Surrogate-model predictions

We ran ML-predicted r2SCAN+rVV10 on Pnnm InS(100) on Fm-3m AgBr(100) and found that its work per unit area to separate the interface into two free surfaces is 0.44 J/m^2.

When hexagonal Mn<sub>5</sub>Ge<sub>3</sub>(10-10)/hexagonal SrAg<sub>5</sub>(0001) is calculated with ML-predicted r2SCAN+rVV10, the work per unit area to separate the interface into two free surfaces is 1.9 J/m^2.